Estimated by a model fitted to DFT

surrogate r2SCAN+rVV10 gives Cmcm HfSi2 (010)/Pnma CaTiO3 (001) (remark: this method failed a lab check: work of separation) an ideal work of separation of 1.69 J/m2.
surrogate r2SCAN+rVV10 gives P-3m1 SrMg2As2 (0001)/P63/mmc WSe2 (0001) an ideal work of separation of 0.42 J/m2.
surrogate r2SCAN+rVV10 gives Pm-3m LiTl(110) on F-43m BeS(110) (remark: this method failed a lab check: work of separation) an ideal work of separation of 0.69 J/m2.
surrogate r2SCAN+rVV10 predicts that I4/mcm Hf2Si(001) on P4/nmm LaOCl(001) (remark: this method failed a lab check: work of separation) has an ideal work of separation of 0.91 J/m2.
surrogate r2SCAN+rVV10 predicts that F-43m GaAs (100)/Pnma GeSe (001) has an ideal work of separation of 0.74 J/m2.
surrogate r2SCAN+rVV10 predicts that I41/amd Sn(100) on Immm Li2PdO2(011) (remark: this method failed a lab check: work of separation) has an ideal work of separation of 0.57 J/m2.
surrogate r2SCAN+rVV10 predicts that P-3m1 BaMg2As2 (0001)/Fd-3m Ge (111) has an ideal work of separation of 1.11 J/m2.
surrogate r2SCAN+rVV10 predicts that Pnma TiSi (110)/R-3c InF3 (10-14) (remark: this method failed a lab check: work of separation) has an ideal work of separation of 1.95 J/m2.
surrogate r2SCAN+rVV10 gives Fm-3m Rh (111)/P4/mmm TiAl (101) an ideal work of separation of 5.4 J/m2.
surrogate r2SCAN+rVV10 gives Im-3m V (111)/P63/mmc Ho (10-11) an ideal work of separation of 3.31 J/m2.
surrogate r2SCAN+rVV10 predicts that Pm-3m NbIr3 (100)/Fm-3m ScS (100) has an ideal work of separation of 2.95 J/m2.
surrogate r2SCAN+rVV10 gives P6/mmm ThNi2(10-10) on P63/mcm Zr5Si3(10-10) an ideal work of separation of 4.37 J/m2.